NbRh on F-terminated diamond (110) by ML-r2SCAN with HSE06 band edges (remark: this method failed a lab check) → p-type Schottky barrier 4.46 eV
La$_{2}$YGa$_{4}$Ge$_{3}$ (P$\bar{4}$m2) by ML-r²SCAN → interband ε$_{2}$ at 2 eV 22.6
ScVIr (Imma) by ML-r²SCAN → bulk-to-shear modulus ratio 2.39
PrMg6 (Pm-3m) by ML-r²SCAN → interband ε$_{2}$ at 0.75 eV 53
La$_{8}$Te$_{3}$P$_{2}$Pt$_{4}$ (P4$_{2}$/nnm) by ML-r2SCAN+rVV10 → ρλ 34.1 ×10⁻¹⁶ Ω m²
Fe$_{2}$SBr$_{2}$ (Fmm2), at 300 K by ML-r2SCAN+rVV10 → isochoric volumetric heat capacity 1.72 MJ/(m³ K)
Cu$_{4}$CdZnSn$_{2}$S$_{8}$ (P$\bar{4}$2m), at 300 K by ML-r²SCAN → phonon frequency at which cumulative κ$_{lat}$ reaches 90% of the total 66.5 cm-1
La$_{5}$ZnGa$_{4}$ (P4/mmm) by ML-r²SCAN → atomic volume 26.8 Å³/atom
Ca$_{3}$Mn$_{2}$O$_{7}$ (Fmm2), N substituting for O (N$_{O}$), in the growth that favours it most by ML-r2SCAN with HSE06 band edges (remark: further charges may be stable) → formation energy E$_{f}$ of the defect with charge +2 for a Fermi level at the top of the valence band 1.03 eV
Cu$_{2}$HgSiSSe$_{3}$ (Cm) by ML-r²SCAN → polaronic binding energy of a hole 14.3 meV
Cr$_{2}$CoCu$_{2}$O$_{6}$ (P$\bar{1}$) by ML-r2SCAN+U → FM stabilisation energy against the most favourable competing order -25 meV per magnetic atom
ThLa$_{3}$Au$_{9}$ (C2/m) by ML-r²SCAN → light transmittance τ$_{v}$ of a 10 nm layer 37.4 %
Ca$_{6}$Si$_{6}$Mo$_{3}$WO$_{24}$ (Fmmm) by ML-r2SCAN+U → frequency of the highest phonon mode 1091 cm-1
La$_{2}$Hf$_{4}$Mg$_{4}$O$_{15}$ (R3c) by ML-PBE0 → total magnetic moment per atom 0.000 μB per atom
ScCoGa$_{4}$ (Cmcm) by ML-r²SCAN → ρλ 16.5 ×10⁻¹⁶ Ω m²
Ca3NiMnO6 (P21/c), at 300 K by ML-r2SCAN+U → κ$_{L}$,c 5.1 W/mK